Machine-learning estimates, not calculations

Calculations on SiSe2(110) (Ibam) with a Pt2Si3(10-10) (P6_3/mmc) overlayer with ML-estimated r2SCAN+rVV10 (remark: this method failed a lab check: work of separation) yield a work of separation W_sep of 0.3 J/m2. With ML-estimated r2SCAN+rVV10, we obtain for Zr3AlN(010) (Cmcm) with a Ti2GaN(10-10) (P6_3/mmc) overlayer a work of separation W_sep of 2.12 J/m2. Calculations on Pt6Si5(001) (P2_1/m) with a Hf3Te2(001) (I4/mmm) overlayer with ML-estimated r2SCAN+rVV10 yield a work of separation W_sep of 0.92 J/m2. With ML-estimated r2SCAN+rVV10, we obtain for ZnCl2(100) (Pna2_1) with a NbN(100) (Fm-3m) overlayer (remark: this method failed a lab check: work of separation) a work of separation W_sep of 0.95 J/m2.